Compound  Symmetry  System  Method  Remark  Result
Hf2GaCo5B2  P4/mbm  (311) surface  an ML model of the study of adsorption in HSE06+D4 (starting from r²SCAN's structures)  -  E_ads(H) from HSE06+D4 -1.14 eV
crystalline Nb₃Cu on top of a-Al₂O₃, with 2 interfacial O atoms per nm²  -  -  ML-DFT (r2SCAN)  a learned potential made the glass  unrelaxed Wad 2.65 J m⁻²